Formula & Symmetry & Theory & F_vib including zero-point energy at 200 K [meV atom⁻¹] \\
\hline
KNa2NiO2 & #107 & ML-r²SCAN & 22.5 \\